# Machine-learning estimates for known or invented materials

Formula & Symmetry & Theory & Result \\
\hline
Ir$_{16}$ZnCd$_7$O$_{48}$ & Cm & ML-r2SCAN & largest atomic moment 0.6 μB \\
TiAlSr$_2$Se$_5$ & Cmc2$_1$ & ML-r2SCAN+rVV10 shifted to the HSE06 gap & birefringence at long wavelengths 0.09 \\